Estimated by a model fitted to DFT

[ML-predicted r2SCAN+rVV10] P-31c Ti6O(10-10) on R-3c Ni3C(01-12): work of separation per unit area = 5.77 J/m²
[ML-predicted r2SCAN+rVV10] Fm-3m YPo(100) on Fm-3m PaN(100): work of separation per unit area = 1.11 J/m²
[ML-predicted r2SCAN+rVV10] P6/mmm BaAg5(11-21) on I4/mmm Ba2HfS4(101) (remark: this method failed a lab check: work of separation): work of separation per unit area = 1.21 J/m²
[ML-predicted r2SCAN+rVV10] C15 ScNi2 (110) grown on orthorhombic TiGe2 (111): work of separation per unit area = 3.5 J/m²
[ML-predicted r2SCAN+rVV10] cubic MgSe (100) grown on cubic CsPbBr3 (110): work of separation per unit area = 0.23 J/m²
[ML-predicted r2SCAN+rVV10] Sb2O3 (100)–NiAl (110) interface (remark: this method failed a lab check: a work of adhesion's change between two substrates): interface separation energy = 0.39 J/m²
[ML-predicted r2SCAN+rVV10] cubic ZrMo2 (100) grown on monoclinic BiO2 (100) (remark: this method failed a lab check: work of separation): work of separation per unit area = 7.7 J/m²
[ML-predicted r2SCAN+rVV10] tetragonal CuAu (001) grown on α-Pt2Si (101): work of separation per unit area = 3.17 J/m²
[ML-predicted r2SCAN+rVV10] R-3m RbErO2(10-14) on Pm-3m Sr3BiN(110): work of separation per unit area = 0.66 J/m²
[ML-predicted r2SCAN+rVV10] baddeleyite-type ZrO2 (−111)–Cd (0001) interface (remark: this method failed a lab check: a work of adhesion's change between two substrates): interface separation energy = 0.55 J/m²
[ML-predicted r2SCAN+rVV10] rhombohedral Pd20Te7 (01-12) grown on fcc Al (100): work of separation per unit area = 3.25 J/m²
[ML-predicted r2SCAN+rVV10] orthorhombic KAs (001) grown on cubic BP (100): work of separation per unit area = 0.95 J/m²
[ML-predicted r2SCAN+rVV10] tetragonal CuGaS2 (110) grown on triclinic In4Sn3O12 (001): work of separation per unit area = 1.04 J/m²
[ML-predicted r2SCAN+rVV10] trigonal SiO2 (10-10) grown on tetragonal NiF2 (110): work of separation per unit area = 2.02 J/m²
[ML-predicted r2SCAN+rVV10] rock-salt ErAs (100) grown on antifluorite Li2O (111) (remark: this method failed a lab check: work of separation): work of separation per unit area = 0.55 J/m²
[ML-predicted r2SCAN+rVV10] L12 Ni3Si (110) grown on orthorhombic CaZrO3 (010) (remark: this method failed a lab check: work of separation): work of separation per unit area = 1.76 J/m²
[ML-predicted r2SCAN+rVV10] Ni(111) on V2O5(001) (shcherbinaite structure) (remark: this method failed a lab check: a work of adhesion's change between two substrates): interface separation energy = 1.29 J/m²
[ML-predicted r2SCAN+rVV10] hexagonal Co (10-10) grown on hexagonal Hf5Al3N (10-10): work of separation per unit area = 3.94 J/m²
[ML-predicted r2SCAN+rVV10] cubic BaMoO3 (100) grown on cubic LaPd3 (110): work of separation per unit area = 2.17 J/m²
[ML-predicted r2SCAN+rVV10] L12 Ni3Si (110) grown on cubic RuSi (110) (remark: this method failed a lab check: work of separation): work of separation per unit area = 4.98 J/m²
[ML-predicted r2SCAN+rVV10] L12 Ni3Si (110) grown on rhombohedral CuInO2 (11-20) (remark: this method failed a lab check: work of separation): work of separation per unit area = 2.62 J/m²
[ML-predicted r2SCAN+rVV10] P21/c Pt5Se4(001) on Immm Ti3B4(001): work of separation per unit area = 2.9 J/m²
[ML-predicted r2SCAN+rVV10] ReB2 (11−20)–Hf (0001) interface (remark: this method has passed no lab check, and failed one on pairs that react): interface separation energy = 5.36 J/m²
[ML-predicted r2SCAN+rVV10] cubic Co2MnGa (100) grown on trigonal ZrTe2 (0001): work of separation per unit area = 1.47 J/m²
[ML-predicted r2SCAN+rVV10] orthorhombic V3B4 (001) grown on cubic TmMg (100): work of separation per unit area = 3.21 J/m²
[ML-predicted r2SCAN+rVV10] monoclinic NbAs2 (20-1) grown on orthorhombic Y4C5 (010): work of separation per unit area = 2.3 J/m²
[ML-predicted r2SCAN+rVV10] fcc Cu (111) grown on trigonal Co2AlSi2 (11-20): work of separation per unit area = 3.19 J/m²
[ML-predicted r2SCAN+rVV10] P-4m2 AlInP2(001) [zincblende (100)] on P-3m1 CaZn2As2(10-11): work of separation per unit area = 1.08 J/m²
[ML-predicted r2SCAN+rVV10] cubic HoTl (100) grown on orthorhombic Ir2Si (001): work of separation per unit area = 4.2 J/m²
[ML-predicted r2SCAN+rVV10] hexagonal ZrB2 (10-11) grown on monoclinic Co2Al9 (001): work of separation per unit area = 3.43 J/m²
[ML-predicted r2SCAN+rVV10] hexagonal Ti (0001) grown on AlB2-type ThNi2 (0001): work of separation per unit area = 4.76 J/m²
[ML-predicted r2SCAN+rVV10] C15 YRh2 (100) grown on orthorhombic CaTiO3 (100) (remark: this method failed a lab check: work of separation): work of separation per unit area = 1.77 J/m²